ML estimates for real and hypothetical materials

We ran ML-r²SCAN on the (112) surface of Fe6RhPt (P4/mmm) and found that its work function is 4.80 eV.

We ran ML-r²SCAN on Ti3WGa4 (100) (Pmma) and found that its work function is 4.38 eV.

We ran ML-r²SCAN+rVV10 on GeSc2 (001) (I4/mmm) and found that its specific surface energy is 1.20 J/m^2.

We ran ML-r²SCAN on Sr3MgPtO6 (R-3c) and found that its formation enthalpy is -2.52 eV/atom.